Properties predicted by machine learning for materials that may not exist (not calculations)

Task: estimate the ML-r2SCAN+rVV10 result for Cs4Sn2Te7 (C2/c, No. 15).
Answer: isotope-pure κph at room temperature, averaged over directions (BTE, r2SCAN) 0.256 W/m-K

Q: What does ML-r2SCAN give for H3O3Rh3S6W (Cm, No. 8) (at 300 K)?
A: The isotope-pure lattice thermal conductivity (LTC) is 12.4 W/m-K.

Task: estimate the ML-r2SCAN+rVV10 result for Ga3InO4 (P3m1, No. 156).
Answer: isotope-pure κph at room temperature, averaged over directions (BTE, r2SCAN) 23.2 W/m-K

Q: What does ML-r2SCAN give for H13C14N3O8 (R-3, No. 148)?
A: The isotope-pure κph at room temperature, averaged over directions (BTE, r2SCAN) is 1.24 W/m-K.

Q: What does ML-r2SCAN+rVV10 give for Hg2InLiTe4 (I-4, No. 82) (at 300 K)?
A: The isotope-pure lattice thermal conductivity (LTC) is 0.70 W/m-K.

Task: estimate the ML-r2SCAN result for BaO6TeZr (P312, No. 149) (at 300 K).
Answer: isotope-pure lattice thermal conductivity (LTC) 4.1 W/m-K

Task: estimate the ML-r2SCAN result for pyrochlore samarium stannate (at 300 K).
Answer: isotope-pure lattice thermal conductivity (LTC) 5.1 W/m-K

Q: What does ML-r2SCAN give for Zr(PO4)F (C2/m) (at 300 K)?
A: The isotope-pure lattice thermal conductivity (LTC) is 5.1 W/m-K.

Q: What does ML-r2SCAN give for N2RaSi (Cmce, No. 64) (at 300 K)?
A: The isotope-pure lattice thermal conductivity (LTC) is 6.5 W/m-K.

Q: What does ML-r2SCAN give for Ba2La(SeO3)3F (P21/m) (at 300 K)?
A: The isotope-pure lattice thermal conductivity (LTC) is 1.05 W/m-K.

Q: What does ML-r2SCAN give for InRb3Sb2 (Ibam, No. 72) (at 300 K)?
A: The isotope-pure lattice thermal conductivity (LTC) is 0.51 W/m-K.

Q: What does ML-r2SCAN give for HMo2O8TlU (P21/c, No. 14)?
A: The isotope-pure κph at room temperature, averaged over directions (BTE, r2SCAN) is 1.38 W/m-K.

Task: estimate the ML-r2SCAN+rVV10 result for Ba2CuOP (P21/m, No. 11) (at 300 K).
Answer: isotope-pure lattice thermal conductivity (LTC) 2.67 W/m-K

Task: estimate the ML-r2SCAN+rVV10 result for Al2O5Zr (P-1, No. 2).
Answer: isotope-pure κph at room temperature, averaged over directions (BTE, r2SCAN) 9.4 W/m-K

Task: estimate the ML-r2SCAN result for CsOsO3N (cesium osmiamate) (P31m, No. 157) (at 300 K).
Answer: isotope-pure lattice thermal conductivity (LTC) 0.79 W/m-K

Q: What does ML-r2SCAN give for Li12Zr3BH3O18 (Cm)?
A: The isotope-pure κph at room temperature, averaged over directions (BTE, r2SCAN) is 2.92 W/m-K.

Q: What does ML-r2SCAN+rVV10 give for In7KS14Tl6 (R-3, No. 148)?
A: The isotope-pure κph at room temperature, averaged over directions (BTE, r2SCAN) is 0.75 W/m-K.

Q: What does ML-r2SCAN give for Pr2O2S (praseodymium oxysulfide) (P-3m1, No. 164) (at 300 K)?
A: The isotope-pure lattice thermal conductivity (LTC) is 14.6 W/m-K.

Q: What does ML-r2SCAN give for CaSc2O4 (calcium scandate) (P21/m, No. 11)?
A: The isotope-pure κph at room temperature, averaged over directions (BTE, r2SCAN) is 7.7 W/m-K.

Task: estimate the ML-r2SCAN+rVV10 result for Ca8N6Sr (C2/m, No. 12) (temperature: 300).
Answer: isotope-pure κph at room temperature, averaged over directions (BTE, r2SCAN) 2.71 W/m-K

Task: estimate the ML-r2SCAN result for La2O3Se6Y4 (R-3m, No. 166) (at 300 K).
Answer: isotope-pure lattice thermal conductivity (LTC) 2.77 W/m-K

Q: What does ML-r2SCAN give for CuO7Ru2Sn (Cc, No. 9) (at 300 K)?
A: The isotope-pure lattice thermal conductivity (LTC) is 8.8 W/m-K.

Q: What does ML-r2SCAN give for CeNaS2 (R-3m, No. 166)?
A: The isotope-pure κph at room temperature, averaged over directions (BTE, r2SCAN) is 3.8 W/m-K.

Task: estimate the ML-r2SCAN+D4 result for AlCuGe2Se3Te2 (Cm, No. 8).
Answer: isotope-pure κph at room temperature, averaged over directions (BTE, r2SCAN) 3.6 W/m-K

Q: What does ML-r2SCAN give for AuF6Pr (Imm2, No. 44) (at 300 K)?
A: The isotope-pure lattice thermal conductivity (LTC) is 1.76 W/m-K.

Task: estimate the ML-r2SCAN result for Al5In3O12 (Ia-3d, No. 230) (at 300 K).
Answer: isotope-pure lattice thermal conductivity (LTC) 3.5 W/m-K

Q: What does ML-r2SCAN give for Br4NaSc (P-1, No. 2)?
A: The isotope-pure κph at room temperature, averaged over directions (BTE, r2SCAN) is 0.58 W/m-K.

Task: estimate the ML-r2SCAN result for H11KO30P22Tc (P-1, No. 2) (at 300 K).
Answer: isotope-pure lattice thermal conductivity (LTC) 1.13 W/m-K

Task: estimate the ML-r2SCAN result for ZnCrO4 (zinc chromate) (C2/m, No. 12) (at 300 K).
Answer: isotope-pure lattice thermal conductivity (LTC) 1.42 W/m-K

Q: What does ML-r2SCAN give for delafossite AgO2Tm?
A: The isotope-pure κph at room temperature, averaged over directions (BTE, r2SCAN) is 14.8 W/m-K.

Task: estimate the ML-r2SCAN result for GeTe3 (P1, No. 1) (at 300 K).
Answer: isotope-pure lattice thermal conductivity (LTC) 0.79 W/m-K

Task: estimate the ML-r2SCAN+rVV10 result for Ba2Bi2Se5 (P-3m1, No. 164) (at 300 K).
Answer: isotope-pure lattice thermal conductivity (LTC) 1.52 W/m-K